Estimated by a model fitted to DFT

RuAl(110)/CaTiO3(100) interface; ML-estimated r2SCAN+rVV10 (remark: this method failed a lab check: a work of adhesion's change between two substrates); work of separation: 1.5 J/m²
TiSi2(010) [Cmcm]/tetragonal WB(001); ML-estimated r2SCAN+rVV10; work of separation: 4.16 J/m²
Na(110)/β-gallia-type Ga2O3(100) interface; ML-estimated r2SCAN+rVV10 (remark: this method failed a lab check: a work of adhesion's change between two substrates); work of separation: 0.8 J/m²
P63/mmc Sc2O2S(0001) on Fm-3m Cs2GeF6(111); ML-estimated r2SCAN+rVV10; work of separation: 0.23 J/m²
cubic Cu(100)/HfO2(010) [Pbca]; ML-estimated r2SCAN+rVV10 (remark: this method failed a lab check: work of separation); work of separation: 1.47 J/m²
hexagonal HfB2(11-20)/rhombohedral GeSb2Te4(0001); ML-estimated r2SCAN+rVV10 (remark: this method failed a lab check: work of separation); work of separation: 1.18 J/m²
cubic PdSb2(111)/cubic Pd(111); ML-estimated r2SCAN+rVV10; work of separation: 2.9 J/m²
hexagonal Pd2Ge(10-10)/hexagonal PtSn(10-11); ML-estimated r2SCAN+rVV10; work of separation: 2.78 J/m²
hexagonal CrSi2(10-10)/rhombohedral RbHoSe2(10-14); ML-estimated r2SCAN+rVV10; work of separation: 1.25 J/m²
P6222 NbGe2(10-10) on Fm-3m Co(110); ML-estimated r2SCAN+rVV10; work of separation: 4.04 J/m²
I4/mmm Sr2TiO4(001) on Pm-3m BaZrO3(100); ML-estimated r2SCAN+rVV10; work of separation: 1.15 J/m²
Im-3m W(110) on F-43m BeS(110); ML-estimated r2SCAN+rVV10 (remark: this method failed a lab check: work of separation); work of separation: 1.78 J/m²